Estimates, from a fitted model

compound | ML-estimated ε_∞
Cu0.7929Na0.0881Ga5.544Se7.575 | 6.8
Cd0.89Cl2Mg0.11 | 3.21
Li0.7K0.3NbGeO5 | 3.68
S11Sb6Tl4 | 9.3
Cs9Er6NbBr32 | 3.10
R-3 CaF6Mn | 2.20
Fe12Mg2O22Sr2 | 4.83
HgZr0.02Si0.98O3 | 3.44
GeLiS5Ta | 7.3
CsFeO8S2 | 2.94
As2S6Sn | 7.0
Al0.64C0.013In0.117Ga0.23N | 4.53
O3TiTm | 4.28
Cd2Si | 17.5
La2S2.4I0.6 | 6.1
BrGa | 6.0
BeSnP2 | 9.5
Mn2Fe0.02Sb2.98ClO6 | 4.38
P42/n Nd10S19 | 8.1
Al2Ge3O14P2 | 2.49
Li0.7Na0.3Br | 2.90
Ba2Co12Mg2O22 | 5.5
CsCl0.96Br0.04 | 2.61
Cs0.05Rb0.95Cl | 2.20